# A fitted model's guesses for materials that may not exist

compound	space group	system	theory	remark	result
TaNb3Al7CrO22	P4nc, no. 104	-	ML-r2SCAN	without LO-TO splitting	highest zone-center phonon 889 cm⁻¹
C17H15N2O3P	P-1	-	ML-TASK	-	predicted band gap 3.43 eV
BaInMnSe2S	C2/m, no. 12	-	ML-r2SCAN+rVV10	-	formation energy -1.30 eV per atom
Sn2MoO7	P1, no. 1	interstitial Ne atom (Ne_i)	an ML model of the study of a defect (r2SCAN, against HSE06's band edges)	further charges may be stable	defect's formation energy in mid-gap, under the growth that favours it 0.54 eV
Ca3InZn2	P4/mmm, no. 123	-	ML-r2SCAN	-	plasma frequency 5.72 eV
TcIrSi3	P-4c2, no. 116	(001) face	ML-r2SCAN+rVV10	-	ionization energy 4.82 eV
Co2Si-structured Ni2Si (210)/Zn (0001) interface	-	-	ML-r2SCAN+rVV10	this method failed a lab check	work of separation 2.22 J/m²
Ce7Ni3	P63mc, no. 186	(10-10) face	ML-RPBE	-	adsorption energy of O by RPBE -3.06 eV
niobium monoxide-structured NbO (110)/Sn (100) interface	-	-	ML-r2SCAN+rVV10	this method failed a lab check	work of separation 2.21 J/m²
La8Co3	R-3, no. 148	single La ↔ Co site swap, charge: 0	ML-r2SCAN	-	energy to exchange two nearby atoms 2.44 eV
amorphous Sb37As63	-	-	ML-r2SCAN+D3	a learned potential made the glass	predicted gap without tail states 1.16 eV
CaY4Ir5	P4/mmm, no. 123	-	ML-r2SCAN	-	predicted band gap 0.00 eV
lithium potassium sulphate	P31c, no. 159	(10-10) face	ML-r2SCAN	-	surface energy 0.42 J/m²
double perovskite Ca2AlTaO6	-	-	ML-HSE06	-	static dielectric constant 21.7
CdGaPS	R3m, no. 160	In substitutional on Cd (InCd)	ML-HSE06	further charges may be stable	transition level above valence band (+1/0) 2.13 eV
PtIr3	P63/mmc, no. 194	(11-20) face	ML-r2SCAN	-	work function 5.34 eV
Na2MnTe2	Ibam, no. 72	-	ML-r2SCAN and r2SCAN+rVV10	-	static dielectric constant 9.0
Cs2Zn2CdSe2O8	P21/c, no. 14	at 300 kelvin	ML-r2SCAN	-	isotopically pure lattice thermal conductivity 0.71 W/(m K)
WO3 (001) (P4/nmm)/CaPtO3 (110) (Cmcm) heterointerface	-	-	ML-r2SCAN+rVV10 with HSE06 band edges	-	valence offset (film less substrate) -1.39 eV
Sc5Si3 on H-terminated diamond(111)	-	-	ML-r2SCAN with HSE06 band edges	this method failed a lab check	electron barrier 4.49 eV
Na4H2O	Pbam	-	ML-HSE06	-	predicted band gap 3.79 eV
MoS2 monolayer/NiSi2 (111)	-	-	ML-r2SCAN+rVV10	-	unrelaxed work of separation 0.37 J/m²
lithium ditungstate	C2, no. 5	-	ML-r2SCAN	without LO-TO splitting	highest zone-center phonon 951 cm⁻¹
Fm-3m TiC(100) on P-3m1 Pd3P2S8(0001)	-	-	ML-r2SCAN+rVV10 with HSE06 band edges	this method failed a lab check	electron barrier 0.38 eV
a-Si0.45Al0.36Zn0.19O1.63	-	-	ML-r2SCAN+rVV10	a learned potential made the glass	density 2.98 g/cm³
ErCoTc	Pnma, no. 62	-	ML-r2SCAN	-	bulk modulus 134 GPa
Fd-3m NdMg2(110) on P212121 BaSiO3(001)	-	-	ML-r2SCAN+rVV10	this method failed a lab check	work of separation 0.81 J/m²
Hf5ZrAu6	Immm, no. 71	-	ML-r2SCAN	-	predicted band gap 0.00 eV
CuPdF5	C2/c, no. 15	-	ML-r2SCAN+rVV10	-	shear modulus 21.5 GPa
KNa12Ag2Cl15	P21	-	ML-r2SCAN	-	mean lattice thermal conductivity with one isotope of each element at 300 K by the Boltzmann equation in r2SCAN 0.65 W/(m K)
a-La0.52Al0.39Y0.09O1.5	-	-	an ML model of a learned potential	-	density 5.01 g/cm³
Al4Ni5Pt3	P2, no. 3	-	ML-r2SCAN	-	bulk modulus 200 GPa